## orthorhombic InTlSiF6 (#38)
ML-r²SCAN+U results
effective electron mass in the c direction: 0.80 mₑ

## orthorhombic Li2Cu2SbTe6Se (#65)
ML-r²SCAN+rVV10 results
reflectivity (650 nm): 54.2 %